Machine-learning estimates, not calculations

film of CoAl (110) on C-ended WC (0001) by ML-predicted r2SCAN+rVV10 (remark: this method has passed no lab check, and failed one on pairs that react) → interfacial work of separation 5.6 J m-2
Fm-3m NbN(100) on R-3m NiBr2(0001) by ML-predicted r2SCAN+rVV10 (remark: this method failed a lab check: work of separation) → interfacial work of separation 0.5 J m-2
Pm-3n Mo3Si(111) on R-3m RbTmO2(0001) by ML-predicted r2SCAN+rVV10 (remark: this method failed a lab check: work of separation) → interfacial work of separation 0.5 J m-2
Fm-3m MnO(100) on I4/mmm Cs2HgO2(001) by ML-predicted r2SCAN+rVV10 → interfacial work of separation 0.5 J m-2
AcH2 (110) grown on tetragonal BaTiO3 (210) by ML-predicted r2SCAN+rVV10 (remark: this method failed a lab check: work of separation) → interfacial work of separation 1.6 J m-2
ScB2 (11-20) grown on TaBO4 (110) by ML-predicted r2SCAN+rVV10 (remark: this method failed a lab check: work of separation) → interfacial work of separation 1.9 J m-2
Mo5Si3 (100) grown on ScN (100) by ML-predicted r2SCAN+rVV10 (remark: this method failed a lab check: work of separation) → interfacial work of separation 2.2 J m-2
Ag (110) grown on Hf5Te4 (110) by ML-predicted r2SCAN+rVV10 → interfacial work of separation 1.3 J m-2
I4/m Hf5Te4(110) on Fd-3m MgIn2S4(100) by ML-predicted r2SCAN+rVV10 (remark: this method failed a lab check: work of separation) → interfacial work of separation 1 J m-2
PrCd (110) grown on TaN (11-20) (P-62m) by ML-predicted r2SCAN+rVV10 → interfacial work of separation 2.5 J m-2
CoGa (110) grown on HfGe2 (021) by ML-predicted r2SCAN+rVV10 → interfacial work of separation 2.4 J m-2
film of Pb (111) on polar orthorhombic hafnia-structured ZrO2 (110) by ML-predicted r2SCAN+rVV10 (remark: this method failed a lab check: a work of adhesion's change between two substrates) → interfacial work of separation 0.6 J m-2
P63/mmc Mg(10-10) on Fm-3m Pd(100) by ML-predicted r2SCAN+rVV10 → interfacial work of separation 4 J m-2
NbGa3 (112) grown on NiS (11-20) by ML-predicted r2SCAN+rVV10 → interfacial work of separation 2 J m-2
P-31c Ti3O(10-11) on Pm-3m TmAu(110) by ML-predicted r2SCAN+rVV10 → interfacial work of separation 2.8 J m-2
Ba2Nb5O9 (001) grown on LiH (100) by ML-predicted r2SCAN+rVV10 (remark: this method failed a lab check: work of separation) → interfacial work of separation 1.4 J m-2